Surrogate-model predictions

- trigonal Ta2C(0001)/hexagonal Ti2InN(0001) interface: ML-predicted r2SCAN+rVV10 work of separation (WoS) 5.9 J/m²
- Pt(111) coating on PtCoO2(11−20): ML-predicted r2SCAN+rVV10 (remark: this method has passed no lab check, and failed one on pairs that react) interfacial cleavage energy 2.5 J/m²
- Fe(110) coating on Ti2N(111): ML-predicted r2SCAN+rVV10 (remark: this method has passed no lab check, and failed one on pairs that react) interfacial cleavage energy 3.6 J/m²
- Fm-3m LiI(111) on F-43m CuI(111)A: ML-predicted r2SCAN+rVV10 work of separation (WoS) 0.6 J/m²
- R-3m Ti5Al2C3(0001) on Pnma PdGe(011): ML-predicted r2SCAN+rVV10 work of separation (WoS) 3.5 J/m²
- tetragonal ZnSnP2(101)/cubic Ge(110) interface: ML-predicted r2SCAN+rVV10 work of separation (WoS) 1.5 J/m²
- rhombohedral MoB2(10-14)/trigonal Sc2C(0001) interface: ML-predicted r2SCAN+rVV10 work of separation (WoS) 3.4 J/m²
- I-42d CuGaS2(101) on P-4m2 AlInAs2(100) [zincblende (110)]: ML-predicted r2SCAN+rVV10 work of separation (WoS) 0.9 J/m²
- rhombohedral PtCoO2(0001)/trigonal AlAsO4(01-12) interface: ML-predicted r2SCAN+rVV10 (remark: this method failed a lab check: work of separation) work of separation (WoS) 3 J/m²
- Immm V3B4(001) on Fm-3m TbAs(100): ML-predicted r2SCAN+rVV10 work of separation (WoS) 3 J/m²
- trigonal MgBe2N2(10-11)/monoclinic ZrSe3(001) interface: ML-predicted r2SCAN+rVV10 work of separation (WoS) 0.6 J/m²
- cubic Ag(110)/cubic Co2MnGe(110) interface: ML-predicted r2SCAN+rVV10 work of separation (WoS) 2.5 J/m²
- cubic CsPbCl3(110)/orthorhombic NdRhO3(001) interface: ML-predicted r2SCAN+rVV10 work of separation (WoS) 1.1 J/m²
- orthorhombic CrB(010)/hexagonal Ti(0001) interface: ML-predicted r2SCAN+rVV10 work of separation (WoS) 5.7 J/m²
- cubic HoTl(110)/cubic YH2(111) interface: ML-predicted r2SCAN+rVV10 work of separation (WoS) 1.5 J/m²
- rhombohedral MoB2(10-14)/monoclinic LuNbO4(110) interface: ML-predicted r2SCAN+rVV10 (remark: this method failed a lab check: work of separation) work of separation (WoS) 1 J/m²